Within ML-DFT (r2SCAN), Ba2Sr3CaYCo10O20 (space group P1) is found to have a K0 of 107 GPa.

Within ML-r²SCAN+rVV10 with HSE06 band edges, cubic SrCl2(110)/tetragonal ScVO4(101) is found to have a valence band discontinuity ΔEv (positive if higher in the film) of 0.2 eV.

Within ML-r²SCAN+rVV10, UCeRb2Cs2Te5Se6 (space group Pm) is found to have a modulus of rigidity of 9 GPa.

MnLaTeC2 (space group C2/m) was studied in ML-DFT (r2SCAN), where its estimated E_gap equals 0.0 eV.

Within ML-r²SCAN with HSE06 band edges, the F vacancy (V_F) in ScCaF5 (space group Immm) (in the growth that favours it most) (remark: further charges may be stable) is found to have an E_form (EF at midgap) of -1.6 eV.

Within ML-DFT (r2SCAN), a dilute Co solute in Sn (space group I41/amd) is found to have a solution energy E_sol (elemental solute reference) of 1.3 eV.

perovskite GdGaO3(100)/monoclinic TaON(100) was studied in ML-r²SCAN+rVV10 with HSE06 band edges (remark: 4f levels left out), where its valence band discontinuity ΔEv (positive if higher in the film) equals -1.5 eV.

Within ML-HSE06+SOC, GaSb/Ge on Si0.15625Ge0.84375(001) (remark: this method failed a lab check) is found to have a conduction band discontinuity ΔEc (positive if higher in the second layer) of -0.1 eV.